Within ML-DFT-r2SCAN, Zr$_6$Zn$_3$GaAgPt$_2$ [No. 63] is found to have a predicted band gap of 0.0 eV.

Within ML-r2SCAN+rVV10, Al$_2$TiO$_5$ (010) with a NbP (001) overlayer (remark: this method failed a lab check) is found to have an interfacial work of separation of 2.2 J m-2.

Within ML-BEEF-vdW, on RPBE's structures, the Pd$_9$Rh$_2$Au$_2$Hg$_2$In$_2$Pb (001) surface [No. 38] is found to have a H adsorption energy (BEEF-vdW) of -0.1 eV.

Ti$_2$Ge$_3$Si [No. 51] was studied in ML-DFT-r2SCAN, where its bulk resistivity at room temperature equals 23 micro-ohm cm.

Within ML-HSE06 with spin–orbit coupling, the junction between Si$_{0.4375}$Ge$_{0.5625}$ and Ge$_{0.96875}$Sn$_{0.03125}$ (substrate: Ge(001)) (remark: this method failed a lab check) is found to have a conduction band offset E$_c$(Ge$_{0.96875}$Sn$_{0.03125}$) − E$_c$(Si$_{0.4375}$Ge$_{0.5625}$) of 0.3 eV.

the WMo$_2$O$_7$ (11$\bar{2}$0) surface [No. 173] was studied in ML-r2SCAN+rVV10, where its ionization potential (IP) equals 6.0 eV.

Within ML-r2SCAN+rVV10 on a learned potential's paths, As migration by the interstitial mechanism in AlAs [F-43m] (path: the easiest) is found to have a barrier height for migration of 0.7 eV.

amorphous Al$_{25}$Sb$_{24}$Se$_{51}$ was studied in ML-r2SCAN with HSE06's shift (remark: a learned potential made the glass; this method failed a lab check), where its predicted E$_{Tauc}$ equals 1.3 eV.